Predictions of a model fitted to DFT for real and hypothetical materials

| crystal | functional | remark | φBn [eV] |
|---|---|---|---|
| trigonal GeO2(10-10) with a hexagonal ScB2(10-11) overlayer | ML-r2SCAN+rVV10 with HSE06 band edges | this method failed a lab check | 0.86 |
| trigonal MgO2H2(0001) with a pyrite-type CuS2(110) overlayer | ML-r2SCAN+rVV10 with HSE06 band edges | this method failed a lab check | 5.46 |
| P42/mnm IrO2(100) on Pnma Mg2SiO4(101) | ML-r2SCAN+rVV10 with HSE06 band edges | this method failed a lab check | 4.19 |
| rhombohedral AlF3(01-12) with a C15 NdPt2(100) overlayer | ML-r2SCAN+rVV10 with HSE06 band edges | this method failed a lab check; 4f levels left out | 2.83 |